{"formula": "amorphous hafnium silicon oxide (Si/(Hf+Si) = 0.04)", "xc": "ML-r2SCAN with HSE06's shift", "remark": "a learned potential made the glass; this method failed a lab check", "estimated Tauc gap [eV]": 5.51}
{"formula": "Sr4Zn", "sg": "Ccce", "xc": "ML-r2SCAN meta-GGA", "G [GPa]": 8.1}